Estimated by a model fitted to DFT

Q: What does ML-predicted r2SCAN+rVV10 give for HfMo2(100) on top of TbHg(100)?
A: The W_sep is 4.05 J m-2.